Surrogate-model predictions for real and hypothetical materials.

Calculations on YB12 on 4H-SiC(000-1) with ML-r2SCAN with HSE06 band edges (remark: this method failed a lab check) yield an electron barrier of 1.99 eV. With ML-r2SCAN with HSE06 band edges, we obtain for Nb3Se4 on β-Ga2O3(-201) (remark: this method failed a lab check) an electron barrier of 0.08 eV. Calculations on ErSb deposited on 6H-SiC(0001) with ML-r2SCAN with HSE06 band edges (remark: this method failed a lab check; 4f levels left out) yield an electron barrier of 1.19 eV. Calculations on ZrB2 deposited on N-terminated diamond(110) with ML-r2SCAN with HSE06 band edges (remark: this method failed a lab check) yield an electron barrier of 2.68 eV. Calculations on VIr deposited on β-Ga2O3(100) with ML-r2SCAN with HSE06 band edges (remark: this method failed a lab check) yield an electron barrier of 0.41 eV. Calculations on TiNi3 deposited on c-BN(001) with ML-r2SCAN with HSE06 band edges (remark: this method failed a lab check) yield an electron barrier of 3.56 eV. With ML-r2SCAN with HSE06 band edges, we obtain for ZrIr2 deposited on Ge(001) (remark: this method failed a lab check) an electron barrier of 0.43 eV. Calculations on Ti2Cu3 deposited on BAs(110) with ML-r2SCAN with HSE06 band edges (remark: this method failed a lab check) yield an electron barrier of 1.32 eV. With ML-r2SCAN with HSE06 band edges, we obtain for Sc5Pb3 on GaN(10-10) (remark: this method failed a lab check) an electron barrier of 0.64 eV. Calculations on AuAl2 on 3C-SiC(110) with ML-r2SCAN with HSE06 band edges (remark: this method failed a lab check) yield an electron barrier of 0.76 eV. Calculations on PtSb on BP(110) with ML-r2SCAN with HSE06 band edges (remark: this method failed a lab check) yield an electron barrier of 1.33 eV. With ML-r2SCAN with HSE06 band edges, we obtain for TiAl2 deposited on Si(111) (remark: this method failed a lab check) an electron barrier of 0.34 eV. Calculations on Au2Pb deposited on 6H-SiC(0001) with ML-r2SCAN with HSE06 band edges (remark: this method failed a lab check) yield an electron barrier of 1.30 eV. Calculations on YAu on H-terminated diamond(111) with ML-r2SCAN with HSE06 band edges (remark: this method failed a lab check) yield an electron barrier of 3.85 eV. Calculations on YCu2 deposited on diamond(001) with ML-r2SCAN with HSE06 band edges (remark: this method failed a lab check) yield an electron barrier of 4.33 eV. Calculations on TiRu deposited on diamond(001) with ML-r2SCAN with HSE06 band edges (remark: this method failed a lab check) yield an electron barrier of 4.16 eV. With ML-r2SCAN with HSE06 band edges, we obtain for V3Ir on β-Ga2O3(001) (remark: this method failed a lab check) an electron barrier of 0.04 eV. With ML-r2SCAN with HSE06 band edges, we obtain for NiAs on ZnO(10-10) (remark: this method failed a lab check) an electron barrier of 0.17 eV. Calculations on ZrIr3 on α-Ga2O3(0001) with ML-r2SCAN with HSE06 band edges (remark: this method failed a lab check) yield an electron barrier of 0.60 eV. Calculations on HfRh3 deposited on diamond(001) with ML-r2SCAN with HSE06 band edges (remark: this method failed a lab check) yield an electron barrier of 4.32 eV. Calculations on AuCu3 on 6H-SiC(000-1) with ML-r2SCAN with HSE06 band edges (remark: this method failed a lab check) yield an electron barrier of 1.15 eV. Calculations on SrGe on GaN(000-1) with ML-r2SCAN with HSE06 band edges (remark: this method failed a lab check) yield an electron barrier of 1.52 eV. Calculations on NbAl3 deposited on ZnO(0001) with ML-r2SCAN with HSE06 band edges (remark: this method failed a lab check) yield an electron barrier of -0.64 eV. Calculations on NbPtSi deposited on AlGaAs2(110) with ML-r2SCAN with HSE06 band edges (remark: this method failed a lab check) yield an electron barrier of 0.89 eV. With ML-r2SCAN with HSE06 band edges, we obtain for ScH2 deposited on GaAs(110) (remark: this method failed a lab check) an electron barrier of 0.47 eV. With ML-r2SCAN with HSE06 band edges, we obtain for AuZn deposited on ZnS(001) (remark: this method failed a lab check) an electron barrier of 1.53 eV. Calculations on ErH2 deposited on Cd2SeTe(110) with ML-r2SCAN with HSE06 band edges (remark: this method failed a lab check; 4f levels left out) yield an electron barrier of -0.33 eV. Calculations on LaCu2 deposited on β-Ga2O3(100) with ML-r2SCAN with HSE06 band edges (remark: this method failed a lab check) yield an electron barrier of 0.07 eV. With ML-r2SCAN with HSE06 band edges, we obtain for MoRh3 deposited on β-Ga2O3(001) (remark: this method failed a lab check) an electron barrier of 0.89 eV. Calculations on Mo3Ga deposited on c-BN(110) with ML-r2SCAN with HSE06 band edges (remark: this method failed a lab check) yield an electron barrier of 3.05 eV. With ML-r2SCAN with HSE06 band edges, we obtain for HfC on Si(001) (remark: this method failed a lab check) an electron barrier of 0.33 eV. With ML-r2SCAN with HSE06 band edges, we obtain for Rh2P on c-BN(110) (remark: this method failed a lab check) an electron barrier of 2.95 eV.